Estimates for ideal, clean interfaces

compound	method	remark	work of separation [J m-2]
Pa-3 PdSb2(100) on P-3m1 Co2AlSi2(11-20)	ML-estimated r2SCAN+rVV10	-	1.67
RuAl(110) on IrO2(100) (rutile structure)	ML-estimated r2SCAN+rVV10	this method has passed no lab check, and failed one on pairs that react	3.57
monoclinic ScAl₃N₄(010) [wurtzite (11-20)] with a cubic ZnAl₂O₄(111) overlayer	ML-estimated r2SCAN+rVV10	-	2.69
Pnnm Pd2B(101) on Fm-3m Al(111)	ML-estimated r2SCAN+rVV10	-	2.81
trigonal Ag₂F(10-10) with a tetragonal FePt(001) overlayer	ML-estimated r2SCAN+rVV10	-	2.27
cubic LaS(100) with a tetragonal WB(001) overlayer	ML-estimated r2SCAN+rVV10	-	2.05
CsCl-type ErMg(110) with a hexagonal TaSi₂(0001) overlayer	ML-estimated r2SCAN+rVV10	-	3.01
Pbcn Mo2C(010) on P42/mnm Ti2N(111)	ML-estimated r2SCAN+rVV10	-	4.59